Properties predicted by machine learning for materials that may not exist (not calculations)

Calculations on a-HfO₂ with a crystalline Ti₃ZrN₄ metal gate, with 7 interfacial O atoms per nm² with ML-r²SCAN (remark: a learned potential made the glass; this method failed a lab check) yield a Φ_m,eff of 5.02 eV.
Calculations on a-Al₂O₃ with a crystalline Cd₃V metal gate, with 2 interfacial O atoms per nm² with ML-r²SCAN (remark: a learned potential made the glass; this method failed a lab check) yield a Φ_m,eff of 4.34 eV.